All results below come from a machine-learned surrogate that estimates what the named method would give; none is a calculation or measurement. Some random noise has been added.

Based on ML-predicted r2SCAN, the segregation energy (energy change on moving the dopant from inside the semiconductor to its most stable interface site) for In substituting for Si at the buried interface of Cu (fcc)-covered Si(111) (remark: an idealized interface) is estimated at -1.1 eV.
ML-predicted r2SCAN predicts the best-site segregation energy for the Sn/Ge(111) interface with interstitial Ti (remark: an idealized interface) to be about -2.4 eV.
The ML-predicted r2SCAN value of the segregation energy (final minus initial energy as the dopant leaves the semiconductor interior for the best interface site) for the amorphous ZrO1.71N0.19/SiGe3(001) interface with Bi occupying one Si site (remark: an idealized interface; a learned potential made the glass) is about -1.2 eV.
For a single Al atom replacing Ge at the interface of Ge(110) with an overlayer of CaSi (CrB type) (remark: an idealized interface), the ML-predicted r2SCAN segregation energy (dopant energy at the best interface site minus that inside the semiconductor) is 0.4 eV.
The ML-predicted r2SCAN data give the segregation energy per atom (most stable interface position minus a position inside the semiconductor) for substitutional N on the Si site at the interface between CoSi2 and Si(111) (remark: an idealized interface) as -0.69 eV.
For reference, the ML-predicted r2SCAN segregation energy per dopant atom for the Er5Si3/Si(111) heterointerface hosting interstitial H (remark: an idealized interface) is -2.44 eV.
For a single Zr interstitial placed at the YB2-on-Si(111) interface (remark: an idealized interface), ML-predicted r2SCAN gives the best-site segregation energy (interface minus semiconductor interior) as -0.69 eV.
Within the ML-predicted r2SCAN approximation, the dopant segregation energy (best interface site relative to the semiconductor interior, negative if the interface is preferred) for substitutional S at the Ge(001) face beneath a layer of amorphous AlLaO3 (remark: an idealized interface; a learned potential made the glass) takes the value about -1.84 eV.
According to ML-predicted r2SCAN, the segregation energy (final minus initial energy as the dopant leaves the semiconductor interior for the best interface site) for Lu on Si(110) with one Cr atom in an interstitial position at the interface (remark: an idealized interface) equals -1.7 eV.
Evaluating the bulk-to-interface segregation energy for C substituting for Si at the interface of Si(001) with an overlayer of Na (remark: an idealized interface) with ML-predicted r2SCAN gives 0.2 eV.
Question: For an interface between PtGe2 and Si(001) containing the Sc interstitial (remark: an idealized interface), what is the segregation energy (final minus initial energy as the dopant leaves the semiconductor interior for the best interface site) in ML-predicted r2SCAN? Answer: about -3.1 eV.
Density functional theory with ML-predicted r2SCAN puts the dopant segregation energy (best interface site relative to the semiconductor interior, negative if the interface is preferred) for Bi occupying one Ge site at the interface between TiSi and Ge(111) (remark: an idealized interface) at -1.0 eV.
As for N on the Si sublattice at the Sb/Si(111) interface (remark: an idealized interface), the interfacial segregation energy (energy at the preferred interface site, taking the semiconductor interior as zero) with ML-predicted r2SCAN comes out at -0.6 eV.
Using ML-predicted r2SCAN, we find that the bulk-to-interface transfer energy (dopant energy at the best interface site minus that in the semiconductor) for one As atom in place of a host Si atom at the buried interface of Pb-covered SiGe(110) (remark: an idealized interface) is -1.23 eV.
For Sc at an interstitial site at the Si(001) face beneath a layer of ScGe (CrB type) (remark: an idealized interface), ML-predicted r2SCAN gives the segregation energy (minimum dopant energy over interface sites minus its energy within the semiconductor) as -1.7 eV.
For the dopant segregation energy (positive if the dopant prefers the semiconductor interior to every interface site) of the vanadium interstitial at an interface site in the ZrGa (relaxed from COD 1522708)/Si(110) stack (remark: an idealized interface), ML-predicted r2SCAN yields -2.0 eV.
